# Properties predicted by machine learning for real and hypothetical materials

Ca₄Te₃ (I-43d, No. 220) | ML-r2SCAN+rVV10 | heat of formation: -1.54 eV per atom
Ir₂Ca₂P(011) surface (C2/c, No. 15) | ML-RPBE | DFT-RPBE adsorption energy E_ads of O: -0.99 eV
γ-manganese tetraphosphide | ML-evGW0 | predicted electronic band gap: 1.03 eV
GaMg₂Mo₄Ge (P4/mmm, No. 123) | ML-DFT (r2SCAN) | heat of formation: 0.03 eV per atom
CaMgFe₂Sn₂P₆O₂₄ (R3, No. 146) | ML-r2SCAN+U | bulk modulus K: 107 GPa
Ag2B2Te3S (C2) | ML-DFT (r2SCAN) | directionally averaged lattice thermal conductivity κl at room temperature for a monoisotopic composition (Peierls–Boltzmann equation, r2SCAN): 0.92 W/(m K)
Mo₃Hf₂N₆(0001) surface (P6₃/mcm, No. 193) | ML-DFT (r2SCAN) | surface formation energy: 1.92 J m-2
a-La₀.₆Ta₀.₄O₁.₉/1L tungsten diselenide heterojunction | ML-r2SCAN with hybrid band edges (remark: a learned potential made the glass; this method failed a lab check) | electron tunneling barrier: 2.34 eV
TlInCdCl6 (P312) | ML-r2SCAN+U+rVV10 | heat of formation: -1.36 eV per atom
AlMn₄W (F-43m, No. 216) | ML-DFT (r2SCAN) | bulk modulus K: 150 GPa
La₂₀Ge₆Te₇Se₇ (Amm2, No. 38) | ML-r2SCAN+rVV10 | heat of formation: -1.74 eV per atom
CdNa₂Rb₂P₂ (R-3m, No. 166) | ML-hybrid DFT (HSE06) | predicted electronic band gap: 1.43 eV